Surrogate-model predictions

R-3m LaSb5O12(10-14) on R-3c InBO3(10-14) by surrogate r²SCAN+rVV10 -> ideal work of separation (W_sep) 0.5 J/m^2
film of Fm-3m Ag (111) on Im-3m Ir3Ge7 (110) by surrogate r²SCAN+rVV10 -> ideal work of separation (W_sep) 1.9 J/m^2
P63/mmc PdTe(0001) on P63/mmc Tc(0001) by surrogate r²SCAN+rVV10 -> ideal work of separation (W_sep) 3.2 J/m^2
film of Pm-3m BaMoO3 (111) on I4_1/amd Sn (100) by surrogate r²SCAN+rVV10 -> ideal work of separation (W_sep) 2.2 J/m^2
film of Fm-3m Rb2O (111) on C2/c Y2SiO5 (11-1) by surrogate r²SCAN+rVV10 -> ideal work of separation (W_sep) 1.4 J/m^2
I41/amd Sn(100) on R-3m PtCoO2(0001) by surrogate r²SCAN+rVV10 -> ideal work of separation (W_sep) 4.2 J/m^2
P63/mmc Nb2GaC(0001) on R-3m KErS2(0001) by surrogate r²SCAN+rVV10 (remark: this method failed a lab check: work of separation) -> ideal work of separation (W_sep) 0.5 J/m^2
ZrO2 (111) (baddeleyite type)/La (111) interface by surrogate r²SCAN+rVV10 (remark: this method failed a lab check: a work of adhesion's change between two substrates) -> separation work 1.6 J/m^2
P42/mnm Ti2N(110) on Pm-3m Sr3SnO(110) by surrogate r²SCAN+rVV10 -> ideal work of separation (W_sep) 1.7 J/m^2
P63/mmc Hf2S(0001) on R-3m Ge4As2Te7(0001) by surrogate r²SCAN+rVV10 (remark: this method failed a lab check: work of separation) -> ideal work of separation (W_sep) 2.3 J/m^2
film of P6/mmm YSi2 (10-11) on P6_322 Ni3N (0001) by surrogate r²SCAN+rVV10 -> ideal work of separation (W_sep) 3.5 J/m^2
Fm-3m Ni(110) on Fd-3m Bi2Ir2O7(111) by surrogate r²SCAN+rVV10 -> ideal work of separation (W_sep) 2.5 J/m^2
film of I-42m Cu2CdSnTe4 (001) on Cmce Ba5Sb4 (201) by surrogate r²SCAN+rVV10 -> ideal work of separation (W_sep) 1 J/m^2
film of P6/mmm YSi2 (11-20) on P6_3/mcm Hf5Si3 (0001) by surrogate r²SCAN+rVV10 -> ideal work of separation (W_sep) 3 J/m^2
Fm-3m Al(100) on Fdd2 Sr3As4(110) by surrogate r²SCAN+rVV10 (remark: this method failed a lab check: work of separation) -> ideal work of separation (W_sep) 1 J/m^2
film of I4/mmm CaO2 (001) on I4_1/a CaMoO4 (001) by surrogate r²SCAN+rVV10 -> ideal work of separation (W_sep) 0.5 J/m^2
film of Cmcm KCuO2 (110) on Immm Na2PtO2 (011) by surrogate r²SCAN+rVV10 -> ideal work of separation (W_sep) 1 J/m^2
film of P6_3/mmc Pm (0001) on Pm-3m MgAu (100) by surrogate r²SCAN+rVV10 -> ideal work of separation (W_sep) 2.6 J/m^2
film of I4_1/amd YSi2 (001) on F-43m AlAs (110) by surrogate r²SCAN+rVV10 (remark: this method failed a lab check: work of separation) -> ideal work of separation (W_sep) 1 J/m^2
film of I-43d Y2C3 (110) on P6/mmm FeSn (10-10) by surrogate r²SCAN+rVV10 -> ideal work of separation (W_sep) 1.7 J/m^2
Cmc21 BaMgF4(010) on Pnma Sb2Se3(101) by surrogate r²SCAN+rVV10 -> ideal work of separation (W_sep) 0.2 J/m^2
film of F-43m SiC (110) on P4_2/mnm GeO2 (101) by surrogate r²SCAN+rVV10 -> ideal work of separation (W_sep) 3.3 J/m^2
Cmcm HfTe5(010) on F-43m AlP(111)B by surrogate r²SCAN+rVV10 (remark: this method failed a lab check: work of separation) -> ideal work of separation (W_sep) 0.2 J/m^2
film of Fm-3m BaF2 (111) on P-62m CaP (10-10) by surrogate r²SCAN+rVV10 -> ideal work of separation (W_sep) 1 J/m^2
film of Pm-3m TiRu (111) on P-3m1 SiTe2 (01-11) by surrogate r²SCAN+rVV10 -> ideal work of separation (W_sep) 3.7 J/m^2
film of P4/nmm Ta2Se (001) on P6_3/m Nb3Se4 (10-10) by surrogate r²SCAN+rVV10 -> ideal work of separation (W_sep) 1 J/m^2
film of P4/nmm TaMoN (001) on I4_1/amd HfSiO4 (110) by surrogate r²SCAN+rVV10 (remark: this method failed a lab check: work of separation) -> ideal work of separation (W_sep) 1.2 J/m^2
film of P-3m1 ZrS2 (0001) on Pna2_1 ZnCl2 (100) by surrogate r²SCAN+rVV10 -> ideal work of separation (W_sep) 0.3 J/m^2
film of Cmmm Ta5B6 (010) on P4/mbm Hf3Si2 (100) by surrogate r²SCAN+rVV10 -> ideal work of separation (W_sep) 4.4 J/m^2
film of I4_1/amd ZrSiO4 (110) on Pmn2_1 Te2SO7 (010) by surrogate r²SCAN+rVV10 -> ideal work of separation (W_sep) 0.3 J/m^2
film of Pm-3m NbO (100) on F-43m AlSb (100) by surrogate r²SCAN+rVV10 (remark: this method failed a lab check: work of separation) -> ideal work of separation (W_sep) 2.6 J/m^2
film of Im-3m W (110) on Pnma CaZrO3 (010) by surrogate r²SCAN+rVV10 (remark: this method failed a lab check: work of separation) -> ideal work of separation (W_sep) 1.9 J/m^2